Estimated by a model fitted to DFT

estimated r2SCAN+rVV10 run on P-4m2 InGaAs2(100) [zincblende (110)] grown on I-42d CuAlS2(110) finished: interface separation energy = 0.6 J/m2
estimated r2SCAN+rVV10 run on Cmcm TiSi2(001) grown on R-3c AlF3(01-12) (remark: this method failed a lab check: work of separation) finished: interface separation energy = 0.42 J/m2
estimated r2SCAN+rVV10 run on P-31c Ti3O(10-10) grown on P6/mmm CoSn(0001) finished: interface separation energy = 3.89 J/m2
estimated r2SCAN+rVV10 run on N-terminated MoN(11−20) with a Bi(0001) overlayer (remark: this method has passed no lab check, and failed one on pairs that react) finished: work of interfacial separation per unit area = 0.52 J/m2
estimated r2SCAN+rVV10 run on Im-3m Fe(100) grown on I-4 Zr3Te(100) finished: interface separation energy = 3.31 J/m2
estimated r2SCAN+rVV10 run on Im-3m W(111) on P4/nmm WO3(001) (remark: this method failed a lab check: work of separation) finished: interface separation energy = 1.65 J/m2
estimated r2SCAN+rVV10 run on Pm-3m ErMg(110) on Fd-3m ZrW2(111) finished: interface separation energy = 3.59 J/m2
estimated r2SCAN+rVV10 run on P4/mmm CoPt(001) grown on P6_3/mmc V2GaC(10-10) finished: interface separation energy = 3.04 J/m2